Estimates, from a fitted model

For each compound: ML-estimated Vickers hardness [HV]; ML-estimated bulk modulus [gigapascals]; ML-estimated total thermal conductivity [W/(m K)]; ML-estimated formation enthalpy [eV/atom]
ScB6 | 2663 170 51 -0.41
GeS2O6 | 386 20 4.76 -1.43
CTi0.95W0.05 | 3116 250 36.2 -0.95
Ni5Zn8 | 339 120 85 -0.25
Cs3P | 65 14 0.492 -0.39
Rh0.23Ir0.77C | 1331 270 21.0 0.12
Ti0.54V0.46C | 3394 260 29.3 -0.78
Mn2.15Ir5B1.25C0.75 | 763 270 10.0 -0.28